Approximate values from a learned model for known or invented materials (not first-principles results).

formula; symmetry; system; functional; ionization potential [eV]
C₅H₄MgN₂O₅; P2₁; (100) facet; ML-r2SCAN+rVV10; 6.5